Estimates, from a fitted model

For each compound: ML-estimated forbidden gap [eV]; ML-estimated formation enthalpy [eV/atom]; ML-estimated highest phonon frequency [THz]; ML-estimated high-frequency dielectric constant
Sr2NiMoSe0.36O5.64, 1.6, -2.4, 24.1, 5.1
Mn₀.₀₅ClPb₀.₉₅, 1.9, -0.9, 5.28, 6.4
S₃ScY, 2.2, -2.3, 10.7, 6.8
LiCs2LaF6 [Fm-3m], 9.6, -3.6, 13.1, 2.28
RbCr₄PSe₈, 0.8, -0.71, 11.9, 9.1
CoFe₀.₉₁Mn₀.₀₉O₂, 2.5, -1.4, 17.1, 5.4
Cd₀.₈₉Hg₀.₁₁Se, 1.3, -0.67, 6.04, 6.7
AgNi₄(InO₃)₃, 2.5, -1.4, 19.2, 4.63
NaYb(PSe₃)₂, 1.3, -0.8, 13.1, 6.8
Na₂In₂SnS₆, 2.6, -0.9, 11.3, 4.58
Cu₀.₀₁Pb₀.₉₉BiO₂I, 2.4, -1.1, 14.8, 6.6
CaEu2S3, 2.0, -2.5, 7.32, 5.2
Na₂Hg₂S₃, 2.4, -0.70, 10.5, 5.1
Li1.84Cu0.16Se [Fm-3m], 3.0, -1.3, 12.3, 4.42
RbCr₅S₆, 1.0, -1.0, 11.5, 8.0
Na₀.₁Li₀.₉EuS₂O₈, 3.0, -2.2, 36.1, 2.85
RuI₂.₂₅Br₀.₇₅, 0.8, -0.28, 7.57, 7.6
Hf2Ga4SnS12, 2.3, -1.1, 12.7, 5.8
CrTlF₄ [P4/mmm, no. 123], 3.4, -2.6, 16.8, 2.85
Si₁.₉₅Ge₀.₀₅WO₅, 3.4, -2.6, 35.3, 3.12
CuBS₁.₉Se₀.₁, 3.4, -0.47, 20.9, 7.1
Ga₁.₂Al₀.₈S₃, 3.4, -1.2, 14.6, 4.95
SiPI₇, 2.3, -0.23, 12.9, 5.6
KBa₀.₈Sr₀.₂B₅O₉, 4.2, -2.8, 45.5, 2.56
Cs₀.₆K₁.₄TiF₆, 5.7, -3.4, 19.7, 2.14
Cs₀.₅LaIn₀.₅S₃, 2.6, -1.8, 11.3, 5.2
Cd(NH₃)₂F₂, 5.2, -0.9, 85.3, 2.29
GaAs0.69P0.31, 1.8, -0.46, 10.5, 10.2
AgRhI₄, 1.3, -0.32, 6.08, 6.9
I₁.₈Br₀.₂O₅, 3.1, -0.23, 26.4, 4.44
Ag₂.₀₅Mn₀.₉₈Sn₀.₉₈₀₁Ba₀.₀₀₉₉S₄, 1.9, -0.52, 10.5, 6.2
RbSiB₃O₇ [Pna2₁, no. 33], 7.2, -2.8, 44.2, 2.39